compound & space group & method & luminous transmittance T_lum for a 10 nm thin film [%] \\
\hline
Mg4HgAu2 & R-3m & ML-r2SCAN & 20 \\